ML estimates for possibly hypothetical materials.

Na$_3$CaAg$_2$ intermetallic in No. 12, (1 0 0) facet; ML-RPBE; adsorption energy of COOH by RPBE -1.13 eV